{"formula": "HgGa2S2", "sg": "Pbca", "xc": "ML-r²SCAN+rVV10", "predicted band-gap energy [eV]": 1.5}
{"formula": "SnOBrH", "sg": "C2/m", "xc": "ML-r²SCAN+rVV10, quasi-harmonic to first order", "r²SCAN orientation-averaged coefficient of linear thermal expansion at room temperature [×10⁻⁶ K⁻¹]": 23}